ML-r2SCAN+rVV10 predicts that Mo(110) on B-ended W2B(001) (CuAl2 structure) (remark: this method failed a lab check) has a separation work of 5.43 J/m^2.

ML-r2SCAN+rVV10 predicts that Pd(111) on top of polar orthorhombic hafnia-type HfO2(210) (remark: this method failed a lab check) has a separation work of 1.47 J/m^2.

ML-r2SCAN+rVV10 gives Ir(001) on KCl(001) (rock salt structure) (remark: this method failed a lab check) a separation work of 0.54 J/m^2.

ML-r2SCAN+rVV10 predicts that Ni(111) on top of HfN(001) (remark: this method failed a lab check) has a separation work of 3.69 J/m^2.

ML-r2SCAN+rVV10 gives Sr(111) on top of C-ended WC(0001) (remark: this method failed a lab check) a separation work of 3.43 J/m^2.

ML-r2SCAN+rVV10 gives Y(0001) on Mo2C(101) (ζ-Fe2N structure) (remark: this method failed a lab check) a separation work of 3.66 J/m^2.

ML-r2SCAN+rVV10 predicts that Pb(001) on top of NiSi(011) (remark: this method failed a lab check) has a separation work of 1.39 J/m^2.

ML-r2SCAN+rVV10 predicts that Ag(111) on top of CuAlO2(01−12) (remark: this method failed a lab check) has a separation work of 0.87 J/m^2.

ML-r2SCAN+rVV10 gives Sc(0001) on top of corundum-type Al2O3(01−12) (remark: this method failed a lab check) a separation work of 2.21 J/m^2.

ML-r2SCAN+rVV10 predicts that Al(111) on top of CaMoO4(112) (remark: this method failed a lab check) has a separation work of 0.80 J/m^2.

ML-r2SCAN+rVV10 predicts that RuAl(110) on top of quartz-type SiO2(0001) (remark: this method failed a lab check) has a separation work of 0.31 J/m^2.

ML-r2SCAN+rVV10 gives Pb(111) on Zr-ended SrZrO3(101) (orthorhombic perovskite structure) (remark: this method failed a lab check) a separation work of 0.58 J/m^2.

ML-r2SCAN+rVV10 predicts that Ga(010) on top of B-ended TiB2(0001) (remark: this method failed a lab check) has a separation work of 2.97 J/m^2.

ML-r2SCAN+rVV10 gives Y(0001) on top of MoB(112) (remark: this method failed a lab check) a separation work of 3.59 J/m^2.

ML-r2SCAN+rVV10 gives NiAl(110) on top of Sc-ended ScB2(0001) (remark: this method failed a lab check) a separation work of 3.33 J/m^2.

ML-r2SCAN+rVV10 gives Pd(001) on top of Zr-ended CaZrO3(010) (remark: this method failed a lab check) a separation work of 1.54 J/m^2.

ML-r2SCAN+rVV10 predicts that AgMg(110) on top of CaO(110) (remark: this method failed a lab check) has a separation work of 1.46 J/m^2.

ML-r2SCAN+rVV10 predicts that Ni(001) on InTaO4(010) (wolframite structure) (remark: this method failed a lab check) has a separation work of 1.84 J/m^2.

ML-r2SCAN+rVV10 predicts that Co(0001) on top of PdSi(111) (remark: this method failed a lab check) has a separation work of 3.40 J/m^2.

ML-r2SCAN+rVV10 gives Nb(110) on YB6(111) (calcium hexaboride structure) (remark: this method failed a lab check) a separation work of 3.39 J/m^2.

ML-r2SCAN+rVV10 predicts that Ir(001) on top of AlF3(01−12) (remark: this method failed a lab check) has a separation work of 0.46 J/m^2.

ML-r2SCAN+rVV10 predicts that Ni(111) on Li3PO4(110) (lithiophosphate structure) (remark: this method failed a lab check) has a separation work of 0.62 J/m^2.

ML-r2SCAN+rVV10 gives W(110) on Ta-ended TaB2(0001) (aluminium diboride structure) (remark: this method failed a lab check) a separation work of 6.21 J/m^2.

ML-r2SCAN+rVV10 gives Ir(111) on top of TaB(111) (remark: this method failed a lab check) a separation work of 5.37 J/m^2.

ML-r2SCAN+rVV10 gives Pb(111) on top of Li-ended LiAlO2(101) (remark: this method failed a lab check) a separation work of 0.38 J/m^2.

ML-r2SCAN+rVV10 gives Mo(110) on top of C-ended Ti3AlC(111) (remark: this method failed a lab check) a separation work of 5.41 J/m^2.

ML-r2SCAN+rVV10 predicts that Pb(111) on TiO2-ended BaTiO3(001) (cubic perovskite structure) (remark: this method failed a lab check) has a separation work of 0.63 J/m^2.

ML-r2SCAN+rVV10 gives Os(0001) on top of V2C(110) (remark: this method failed a lab check) a separation work of 4.94 J/m^2.

ML-r2SCAN+rVV10 gives Fe(110) on top of Al-ended Ti2AlN(0001) (remark: this method failed a lab check) a separation work of 3.97 J/m^2.

ML-r2SCAN+rVV10 predicts that TiN(001) on ReO3(110) (rhenium trioxide structure) (remark: this method failed a lab check) has a separation work of 1.77 J/m^2.

ML-r2SCAN+rVV10 predicts that AgMg(110) on top of ZnAl2O4(001) (remark: this method failed a lab check) has a separation work of 1.01 J/m^2.

ML-r2SCAN+rVV10 gives NiAl(110) on top of MoN(10−10) (remark: this method failed a lab check) a separation work of 2.35 J/m^2.